ML-r²SCAN+rVV10 predicts that Ca(111)/Ta-terminated Ta₂N(0001) (ε-Fe2N type) (remark: this method failed a lab check) has an interface separation energy of 2.43 J/m^2.
ML-r²SCAN+rVV10 gives Al₃Sc(111)/Pd-terminated PdCoO₂(0001) (delafossite type) (remark: this method failed a lab check) an interface separation energy of 5.26 J/m^2.
ML-r²SCAN+rVV10 predicts that Y(0001) on In2O3(110) (bixbyite structure) (remark: this method failed a lab check) has an interface separation energy of 3.96 J/m^2.
ML-r²SCAN+rVV10 gives In(101) on MoSi2(001) (molybdenum disilicide structure) (remark: this method failed a lab check) an interface separation energy of 1.68 J/m^2.
ML-r²SCAN+rVV10 gives Ru(0001) on NbB(010) (CrB structure) (remark: this method failed a lab check) an interface separation energy of 5.09 J/m^2.
ML-r²SCAN+rVV10 gives NiAl(110) on LaPO4(001) (monazite structure) (remark: this method failed a lab check) an interface separation energy of 0.72 J/m^2.
ML-r²SCAN+rVV10 predicts that Tl(0001)/LaScO₃(001) (orthorhombic perovskite type) (remark: this method failed a lab check) has an interface separation energy of 0.58 J/m^2.
ML-r²SCAN+rVV10 gives Ca(111) on TaN-ended Ta2N(−12−11) (ε-Fe2N structure) (remark: this method failed a lab check) an interface separation energy of 2.07 J/m^2.